Estimates, from a fitted model

Columns: ML-estimated bandgap [eV]; ML-estimated formation energy [eV/atom]; ML-estimated total thermal conductivity [W/mK]; ML-estimated volume per atom [Å^3]; ML-estimated melting point [K]
LiC2N3 | 5.3 -0.13 8.2 10.61 641
K0.99Cs0.01GaSe2 | 2.7 -1.11 1.64 28.1 1051
Na1.95Li0.05Se | 2.3 -1.23 3.38 25.6 1281
LaHO4 | 4.4 -1.94 2.53 12.02 1138
Li0.57Ag0.43GaSe2 | 2.3 -0.80 1.13 23.6 1103
tetragonal Sr5Si0.6Ge2.4 (I4/mcm) | 0.75 -0.58 0.79 32.7 1441
Cu1.76Zn0.24O | 2.0 -0.68 2.46 12.83 1363
PtAs1.95P0.05 | 0.52 -0.60 14.0 17.67 1586